Surrogate-model predictions

Formula	Space group	Case	Theory	Result
bulk 2H-WS2	-	B on the W sublattice with C at an interstitial site as its nearest neighbour	ML-HSE06	fixed-charge binding energy for B_W(-2) + C_i(+1) → B_W–C_i(-1) 3.93 eV
4H-SiC	-	Bi substituting for Si immediately neighbouring a single B atom replacing C	ML-estimated HSE06	charge-neutral pair binding energy 3.13 eV
wurtzite GaN	P63mc	indium on the gallium site paired with substitutional tellurium on the nitrogen sublattice	ML-estimated HSE06	binding energy at E_F = the valence band's top -0.04 eV
beta-Ga2O3	C2/m	Mn_i defect directly beside the Na interstitial	ML-predicted HSE06	binding energy, neutral complex from neutral partners 0.14 eV
α-quartz SiO2	-	vacant Si site and Ba occupying one Si site side by side	ML-predicted HSE06	reaction energy gain for Ba_Si(-2) + v_Si(-1) → Ba_Si–v_Si(-3) 3.04 eV
B4 ZnO	-	Ta_Zn substitution beside substitutional In on the Zn sublattice	ML-estimated HSE06	pair binding energy at total charge +3 -0.86 eV
C	Fd-3m	complex of a single Cu interstitial and an interstitial N atom at nearest-neighbour separation	ML-estimated HSE06	charge-neutral pair binding energy 3.62 eV
HfZrO4	Pc	Fe on Hf's site next to In on Hf's site, an ordered alloy	ML-predicted HSE06	binding energy (positive if they attract) (Fe_Hf(-2) + In_Hf(-1) → Fe_Hf–In_Hf(-3)) -0.21 eV